Estimates for ideal, clean interfaces

Calculations on Cu3Al(100)/trigonal silica(01-11) with surrogate r2SCAN+rVV10 (remark: this method failed a lab check: work of separation) yield a W_sep of 1.43 J/m^2.
Calculations on V6C5(0001)/silicon(111) with surrogate r2SCAN+rVV10 (remark: this method failed a lab check: work of separation) yield a W_sep of 3.37 J/m^2.
With surrogate r2SCAN+rVV10, we obtain for Im-3m W(110) on P6/mmm YGa2(10-11) a W_sep of 3.4 J/m^2.
With surrogate r2SCAN+rVV10, we obtain for CuAl(11-2)/hexagonal carbon(0001) a W_sep of 0.42 J/m^2.
Calculations on Pm-3n Nb3Ge(110) on P4/mmm K2PtCl4(001) with surrogate r2SCAN+rVV10 (remark: this method failed a lab check: work of separation) yield a W_sep of 1.73 J/m^2.
With surrogate r2SCAN+rVV10, we obtain for Pm-3m ZrRu(110) on F-43m ZnS(110) (remark: this method failed a lab check: work of separation) a W_sep of 2.29 J/m^2.
With surrogate r2SCAN+rVV10, we obtain for VIr3(100)/LiRhO2(10-14) (remark: this method failed a lab check: work of separation) a W_sep of 3.31 J/m^2.
With surrogate r2SCAN+rVV10, we obtain for TbHg(110)/nickel antimonide (10-11) a W_sep of 2.61 J/m^2.
Calculations on nickel monosilicide (111)/iron(100) with surrogate r2SCAN+rVV10 yield a W_sep of 4.53 J/m^2.
Calculations on hafnium monosilicide (210)/cubic zinc sulfide (110) with surrogate r2SCAN+rVV10 (remark: this method failed a lab check: work of separation) yield a W_sep of 0.99 J/m^2.
With surrogate r2SCAN+rVV10, we obtain for manganese(II) fluoride (110)/lithium hexafluorozirconate (10-10) a W_sep of 0.49 J/m^2.
Calculations on magnesium diboride (10-11)/CoPt(100) with surrogate r2SCAN+rVV10 yield a W_sep of 3.65 J/m^2.
With surrogate r2SCAN+rVV10, we obtain for Fm-3m Ir2P(100) on P63/mmc BaAgP(10-10) (remark: this method failed a lab check: work of separation) a W_sep of 2.58 J/m^2.
With surrogate r2SCAN+rVV10, we obtain for antimony triiodide (0001)/lead fluoride (111) a W_sep of 0.29 J/m^2.
Calculations on C2/m NbTe2(10-1) on Pm-3m LaCd(111) with surrogate r2SCAN+rVV10 yield a W_sep of 1.62 J/m^2.
Calculations on sodium bismuthate (0001)/BiGaO3(010) with surrogate r2SCAN+rVV10 yield a W_sep of 0.62 J/m^2.